Predictions of a model fitted to DFT for materials that may not exist:

Within ML-r2SCAN with HSE06's shift, a-SiBON (39.8 at.% Si, 2.5 at.% B, 6.3 at.% O and 51.3 at.% N) (remark: a learned potential made the glass; this method failed a lab check) is found to have a predicted Tauc band gap of 4.55 eV.